Learned estimates of DFT results (not simulated directly).

With ML-DFT (r2SCAN), we obtain for Sr<sub>3</sub>Rh<sub>6</sub>Se (R-3m, #166) a ħω_p of 2.87 eV.
Calculations on YC (C2/m) with ML-r²SCAN+rVV10 yield a ħω_p of 2.91 eV.
Calculations on Mg4PdPt15 (P4/mmm) with ML-DFT (r2SCAN) yield a ħω_p of 4.96 eV.
With ML-DFT (r2SCAN), we obtain for Ba<sub>2</sub>Pd<sub>3</sub>ZnGe<sub>4</sub> (P-4m2, #115) a ħω_p of 4.39 eV.
With ML-DFT (r2SCAN), we obtain for IrPtSi<sub>2</sub> (Pmn2<sub>1</sub>, #31) a ħω_p of 4.15 eV.
Calculations on Th<sub>6</sub>PtSn<sub>2</sub> (P-62m, #189) with ML-DFT (r2SCAN) yield a ħω_p of 2.72 eV.
Calculations on WPd12Ga3 (P4/mmm) with ML-DFT (r2SCAN) yield a ħω_p of 2.72 eV.
With ML-DFT (r2SCAN), we obtain for AcY<sub>9</sub>Mg<sub>9</sub>Zn<sub>24</sub>Sn<sub>3</sub> (Cm, #8) a ħω_p of 2.59 eV.